Estimates for ideal, clean interfaces

## I4/mcm Pt3Ge(112) on Fd-3m Ge(110)
ML-r²SCAN+rVV10 results
remark: this method failed a lab check: work of separation
work of separation: 2.54 J/m²

## body-centered cubic Nb(111) on a tetragonal Pt2Si(101) substrate
ML-r²SCAN+rVV10 results
work of separation: 4.34 J/m²

## D0a Cu3Al(100) on a CrB-type TaB(001) substrate
ML-r²SCAN+rVV10 results
work of separation: 3.79 J/m²

## P42/mnm MgF2(110) on Fd-3m Ag2MoO4(110)
ML-r²SCAN+rVV10 results
work of separation: 0.6 J/m²

## rhombohedral Pd20Te7(11-20) on a cubic Sc4C3(100) substrate
ML-r²SCAN+rVV10 results
remark: this method failed a lab check: work of separation
work of separation: 2.64 J/m²

## hexagonal NbN(10-11) on a cubic FeNi3(110) substrate
ML-r²SCAN+rVV10 results
work of separation: 3.92 J/m²

## CuAu(101) on In2O3(0001) (corundum type)
ML-r²SCAN+rVV10 results
remark: this method failed a lab check: a work of adhesion's change between two substrates
work of separation: 1.25 J/m²

## tetragonal VNi3(112) on a 3C-Ag(110) substrate
ML-r²SCAN+rVV10 results
work of separation: 2.65 J/m²

## monoclinic NdS2(100) on an orthorhombic Sc2Te3(001) substrate
ML-r²SCAN+rVV10 results
work of separation: 0.73 J/m²

## cubic Ni3Ge(111) on a tetragonal MoSi2(110) substrate
ML-r²SCAN+rVV10 results
work of separation: 4.18 J/m²

## tetragonal Zr2Ni(101) on a tetragonal MgF2(100) substrate
ML-r²SCAN+rVV10 results
remark: this method failed a lab check: work of separation
work of separation: 0.82 J/m²

## tetragonal Mn3Ga(001) on a tetragonal Cu2ZnGeS4(110) substrate
ML-r²SCAN+rVV10 results
remark: this method failed a lab check: work of separation
work of separation: 2.07 J/m²

## γ-Ni(111) on a Pu2C3-type Y2C3(110) substrate
ML-r²SCAN+rVV10 results
work of separation: 2.74 J/m²

## R-3m CsICl2(11-20) on P63/mmc Li3P(10-10)
ML-r²SCAN+rVV10 results
work of separation: 0.75 J/m²

## CoAl(110) on N-terminated antiperovskite-structured Ti3AlN(001)
ML-r²SCAN+rVV10 results
remark: this method has passed no lab check, and failed one on pairs that react
work of separation: 3.16 J/m²

## I4/mmm HfH2(101) on I-42d MgGeP2(110)
ML-r²SCAN+rVV10 results
remark: this method failed a lab check: work of separation
work of separation: 1.58 J/m²